Surrogate-model predictions

Sb(0001) on Mo2N(001) (anti-anatase structure) by ML-r²SCAN+rVV10 (remark: this method has passed no lab check, and failed one on pairs that react) -> work of separation 1.5 J/m²
P4/mmm FePt(001) on I-42m Cu2HgGeS4(001) by ML-r²SCAN+rVV10 (remark: this method failed a lab check: work of separation) -> work of separation 2.9 J/m²
Im-3m Cr(100) on I4/mcm Ba3TiS5(001) by ML-r²SCAN+rVV10 (remark: this method failed a lab check: work of separation) -> work of separation 0.9 J/m²
CuS (0001) [P6_3/mmc] on a TiNb3O6 (10-11) [R-3] substrate by ML-r²SCAN+rVV10 (remark: this method failed a lab check: work of separation) -> work of separation 0.9 J/m²